Machine-learning estimates, not calculations

* SiS$_2$(100) [Ibam]/Pr$_2$O$_2$S(0001) [P-3m1]: ML-estimated r2SCAN+rVV10 ideal work of separation (W$_{sep}$) 0.22 J m-2
* MgAs$_4$(100) [P4$_1$2$_1$2]/AlP(100) [F-43m]: ML-estimated r2SCAN+rVV10 ideal work of separation (W$_{sep}$) 1.53 J m-2
* P4/nmm ZrSiSe(001) on I4/mcm Pt3Ge(112): ML-estimated r2SCAN+rVV10 ideal work of separation (W$_{sep}$) 1.12 J m-2
* Co$_2$B(110) [I4/mcm]/Pt(100) [Fm-3m]: ML-estimated r2SCAN+rVV10 ideal work of separation (W$_{sep}$) 4.73 J m-2
* Zr$_3$Te(110) [I-4]/BaMoO$_3$(110) [Pm-3m]: ML-estimated r2SCAN+rVV10 ideal work of separation (W$_{sep}$) 3.08 J m-2
* interface between Co(0001) and Ti-terminated Ti$_3$SiC$_2$(0001): ML-estimated r2SCAN+rVV10 (remark: this method has passed no lab check, and failed one on pairs that react) separation work 4.85 J m-2
* PaN(100) [Fm-3m]/CdAs$_2$O$_6$(10-12) [P-31m]: ML-estimated r2SCAN+rVV10 (remark: this method failed a lab check: work of separation) ideal work of separation (W$_{sep}$) 3.97 J m-2
* Mo(110) [Im-3m]/CaMoO$_4$(001) [I4$_1$/a]: ML-estimated r2SCAN+rVV10 (remark: this method failed a lab check: work of separation) ideal work of separation (W$_{sep}$) 1.72 J m-2
* VNi$_3$(001) [I4/mmm]/Fe$_4$N(100) [Pm-3m]: ML-estimated r2SCAN+rVV10 ideal work of separation (W$_{sep}$) 5.06 J m-2
* YCu$_5$(0001) [P6/mmm]/Mg$_2$Sn(111) [Fm-3m]: ML-estimated r2SCAN+rVV10 (remark: this method failed a lab check: work of separation) ideal work of separation (W$_{sep}$) 2.28 J m-2
* LaRh$_2$(111) [Fd-3m]/MgSe(100) [Fm-3m]: ML-estimated r2SCAN+rVV10 (remark: this method failed a lab check: work of separation) ideal work of separation (W$_{sep}$) 1.4 J m-2
* VIr$_3$(110) [Pm-3m]/TmIn$_3$(110) [Pm-3m]: ML-estimated r2SCAN+rVV10 ideal work of separation (W$_{sep}$) 3.78 J m-2
* MoGe$_2$(101) [Pnma]/NbAs(001) [I4$_1$md]: ML-estimated r2SCAN+rVV10 ideal work of separation (W$_{sep}$) 4.27 J m-2
* interface between Ce(001) and MoB$_2$(01−12): ML-estimated r2SCAN+rVV10 (remark: this method has passed no lab check, and failed one on pairs that react) separation work 3.51 J m-2
* I-42m Cu2ZnSiTe4(110) on Fm-3m PbSe(110): ML-estimated r2SCAN+rVV10 ideal work of separation (W$_{sep}$) 0.62 J m-2
* P4/mmm FePt(100) on P6222 TaGe2(10-11): ML-estimated r2SCAN+rVV10 ideal work of separation (W$_{sep}$) 3.78 J m-2
* P63/mmc Os(10-10) on P4/mmm MnIr(110): ML-estimated r2SCAN+rVV10 ideal work of separation (W$_{sep}$) 5.28 J m-2
* YInO$_3$(10-10) [P6$_3$cm]/CaTe(100) [Fm-3m]: ML-estimated r2SCAN+rVV10 ideal work of separation (W$_{sep}$) 1.46 J m-2
* I4/mcm Pt3Ge(101) on P-3m1 MgBr2(0001): ML-estimated r2SCAN+rVV10 (remark: this method failed a lab check: work of separation) ideal work of separation (W$_{sep}$) 0.36 J m-2
* Co(111) [Fm-3m]/V$_2$O$_5$(001) [P2$_1$/m]: ML-estimated r2SCAN+rVV10 (remark: this method failed a lab check: work of separation) ideal work of separation (W$_{sep}$) 1.73 J m-2
* F-43m GaP(110) on R-3m Ba3P2O8(0001): ML-estimated r2SCAN+rVV10 ideal work of separation (W$_{sep}$) 0.33 J m-2
* AlSb(100) [F-43m]/CoO(100) [Fm-3m]: ML-estimated r2SCAN+rVV10 ideal work of separation (W$_{sep}$) 1.33 J m-2
* LiGa(111) [Fd-3m]/YNi$_2$(111) [Fd-3m]: ML-estimated r2SCAN+rVV10 ideal work of separation (W$_{sep}$) 2.34 J m-2
* InGaP$_2$(112) [P-4m2] [zincblende (110)]/CuInSe$_2$(110) [I-42d]: ML-estimated r2SCAN+rVV10 ideal work of separation (W$_{sep}$) 1.39 J m-2